# Output of a DFT surrogate for materials that may not exist (not simulated directly)

When the Lu3Pd/a-ZrO2 interface is calculated with ML-r2SCAN (remark: a learned potential made the glass; this method failed a lab check), the effective work function is 3.56 eV. When the CaZr/a-HfO2 interface is calculated with ML-r2SCAN (remark: a learned potential made the glass; this method failed a lab check), the effective work function is 3.26 eV. When crystalline VMoN2 on amorphous HfSiO4 with 4.5 O/nm² between them is calculated with ML-r2SCAN (remark: a learned potential made the glass; this method failed a lab check), the effective work function is 5.58 eV. When the Lu3Y/a-HfO2 interface, interfacial oxygen 7 nm⁻² is calculated with ML-r2SCAN (remark: a learned potential made the glass; this method failed a lab check), the effective work function is 3.32 eV. When the Bi3Cu/a-SiO2 interface is calculated with ML-r2SCAN (remark: a learned potential made the glass; this method failed a lab check), the effective work function is 4.09 eV. When crystalline SrN on amorphous ZrO2 with 7 O/nm² between them is calculated with ML-r2SCAN (remark: a learned potential made the glass; this method failed a lab check), the effective work function is 3.96 eV. When the Pb3Tc/a-ZrO2 interface, interfacial oxygen 4.5 nm⁻² is calculated with ML-r2SCAN (remark: a learned potential made the glass; this method failed a lab check), the effective work function is 4.52 eV. We ran ML-r2SCAN on the Co3Mg/a-ZrO2 interface (remark: a learned potential made the glass; this method failed a lab check) and found that its effective work function is 3.70 eV. When the crystalline NiMn/a-HfO2 interface is calculated with ML-r2SCAN (remark: a learned potential made the glass; this method failed a lab check), the effective work function is 4.38 eV. When the Ca3Zn/a-ZrO2 interface is calculated with ML-r2SCAN (remark: a learned potential made the glass; this method failed a lab check), the effective work function is 3.54 eV. When crystalline NbSrC2 on amorphous HfO2 with 7 O/nm² between them is calculated with ML-r2SCAN (remark: a learned potential made the glass; this method failed a lab check), the effective work function is 3.74 eV. When the crystalline NbZrN2/a-ZrO2 interface, interfacial oxygen 2 nm⁻² is calculated with ML-r2SCAN (remark: a learned potential made the glass; this method failed a lab check), the effective work function is 3.95 eV. We ran ML-r2SCAN on the crystalline W3Al/a-ZrO2 interface, interfacial oxygen 4.5 nm⁻² (remark: a learned potential made the glass; this method failed a lab check) and found that its effective work function is 4.08 eV. When Pt3Si on amorphous SiO2 is calculated with ML-r2SCAN (remark: a learned potential made the glass; this method failed a lab check), the effective work function is 4.92 eV. When WPt on amorphous HfO2 is calculated with ML-r2SCAN (remark: a learned potential made the glass; this method failed a lab check), the effective work function is 4.40 eV. We ran ML-r2SCAN on the crystalline RuN/a-Al2O3 interface (remark: a learned potential made the glass; this method failed a lab check) and found that its effective work function is 4.34 eV.